Values estimated by a neural network for materials that may not exist (not calculations).

## AgCd2F5 [Cmcm, orthorhombic], at 300 K
ML-DFT-r2SCAN results
phonon frequency below which 50% of the heat is carried: 40.4 cm-1

## Na6Mg3Si3Se9S4 [P21/c], at 300 K
ML-DFT-r2SCAN results
phonon frequency below which 50% of the heat is carried: 29.2 cm-1

## Be2Ga2Te2Se3 [Imm2], at 300 K
ML-r2SCAN+rVV10 results
phonon frequency below which 50% of the heat is carried: 50.7 cm-1

## B3AsO6 [C2], at 300 K
ML-DFT-r2SCAN results
phonon frequency below which 50% of the heat is carried: 93 cm-1

## Ba3CO5 [I4/mcm, tetragonal], at 300 K
ML-DFT-r2SCAN results
phonon frequency below which 50% of the heat is carried: 62.2 cm-1

## Ca3Si6O9N4 [P3, trigonal], at 300 K
ML-DFT-r2SCAN results
phonon frequency below which 50% of the heat is carried: 76.9 cm-1

## FeV3O9 [P-1], at 300 K
ML-DFT-r2SCAN results
phonon frequency below which 50% of the heat is carried: 66.4 cm-1

## PrScSiO5 [Pca21], at 300 K
ML-DFT-r2SCAN results
phonon frequency below which 50% of the heat is carried: 56.5 cm-1

## YZr2F11 [Ibam, orthorhombic], at 300 K
ML-DFT-r2SCAN results
phonon frequency below which 50% of the heat is carried: 74.2 cm-1

## CuMnAlSe3 [Cm], at 300 K
ML-r2SCAN+rVV10 results
phonon frequency below which 50% of the heat is carried: 31.8 cm-1

## Ba2La2MgTe2O12 [R-3, rhombohedral], at 300 K
ML-r2SCAN+U results
phonon frequency below which 50% of the heat is carried: 50.1 cm-1

## Ge3Si2O(AsO4)6 [Pc, monoclinic], at 300 K
ML-DFT-r2SCAN results
phonon frequency below which 50% of the heat is carried: 51.5 cm-1

## SrCaLaSbO6 [Pc, monoclinic], at 300 K
ML-DFT-r2SCAN results
phonon frequency below which 50% of the heat is carried: 50.9 cm-1

## Sr4InAg7O16 [P-1, triclinic], at 300 K
ML-DFT-r2SCAN results
phonon frequency below which 50% of the heat is carried: 46.3 cm-1

## CrTaF6 [P-1, triclinic], at 300 K
ML-r2SCAN+U results
phonon frequency below which 50% of the heat is carried: 48.2 cm-1

## CuFeW2O8 [C2/c, monoclinic], at 300 K
ML-DFT-r2SCAN results
phonon frequency below which 50% of the heat is carried: 55.7 cm-1

## TbBi2O4I [P4/mmm], at 300 K
ML-DFT-r2SCAN results
phonon frequency below which 50% of the heat is carried: 61.9 cm-1

## Al2Ag2Te3Se [Cm, monoclinic], at 300 K
ML-r2SCAN+rVV10 results
phonon frequency below which 50% of the heat is carried: 23.2 cm-1

## Rb3BiO4 [P-1, triclinic], at 300 K
ML-DFT-r2SCAN results
phonon frequency below which 50% of the heat is carried: 28.8 cm-1

## Ba2V2O7 [C2/m, monoclinic], at 300 K
ML-DFT-r2SCAN results
phonon frequency below which 50% of the heat is carried: 45.7 cm-1

## Ga4SnSb2Te [I-42m, tetragonal], at 300 K
ML-r2SCAN+rVV10 results
phonon frequency below which 50% of the heat is carried: 38.1 cm-1

## PdMn3O7 [R-3], at 300 K
ML-r2SCAN+U results
phonon frequency below which 50% of the heat is carried: 76.7 cm-1

## Ba6Ta3Cr5GeO23 [P63/mmc, hexagonal], at 300 K
ML-r2SCAN+U results
phonon frequency below which 50% of the heat is carried: 55.0 cm-1

## Ca4Mn3O7(BO3) [Pbcn, orthorhombic], at 300 K
ML-r2SCAN+U results
phonon frequency below which 50% of the heat is carried: 70.0 cm-1